Estimates, from a fitted model

# ML-estimated thermal conductivity [W/(m K)]; ML-estimated volume per atom [Å^3]; ML-estimated incompressibility [GPa]; ML-estimated energy of formation [eV atom⁻¹]; ML-estimated coefficient of thermal expansion [ppm/°C]
Gd2CoAg8 intermetallic (P4/mmm): 25, 19.1, 90, -0.11, 17
chromium cobalt oxide (CrCoO2): 10, 10.2, 180, -1.8, 9
barium praseodymium cobalt oxide (BaPr2CoO5): 1.8, 15.0, 120, -3.0, 13
Sr(KS)2: 3.1, 30, 30, -1.8, 24
lanthanum barium selenide (La4BaSe7): 0.9, 28, 63, -2.3, 14
HfIrGe: 6.5, 16.4, 200, -0.9, 9
yttrium cobalt phosphide (Y6CoP2): 2.0, 24, 72, -0.9, 12
cadmium europium oxide (Cd0.98Eu0.02O) (Fm-3m): 6.0, 13.1, 150, -1.4, 14
Ga2HgSe3S: 1.2, 25, 42, -0.64, 9
KAg5Te3 (P42/mnm): 0.21, 26, 37, -0.33, 27
Sb6Cl7: 1.0, 30, 18, -0.62, 32
Bi2CoTb6 intermetallic: 1.8, 27, 58, -0.61, 13
EuAl2S4 (Cccm): 2.1, 23, 43, -1.8, 11
Zn9In2Bi2Se9S6: 1.2, 24, 49, -0.74, 9
aluminum zinc cadmium telluride (Al2ZnCd2Te6): 1.4, 31, 34, -0.56, 8
K2Nb2Sb2S11: 1.2, 25, 21, -0.8, 21
iron manganese antimonide (Fe0.75Mn0.25Sb3) (Im-3): 1.6, 23, 78, -0.08, 14
cadmium manganese telluride (Cd0.72Mn0.28Te): 1.9, 33, 39, -0.50, 6.0
sodium beryllium fluoride (Na3BeF5): 3.0, 12.1, 41, -3.2, 26
platinum monobromide (PtBr): 9, 23, 30, -0.21, 24
ZnSnP0.53As1.47: 2.9, 24, 64, -0.26, 7.6
copper platinum fluoride (Cu2PtF8): 1.8, 12.2, 39, -1.7, 15
Mg3Ga2Si3O12 (Ia-3d): 4.1, 9.7, 160, -3.0, 7.1
FeSeS3 (R-3): 3.7, 20, 36, -0.29, 16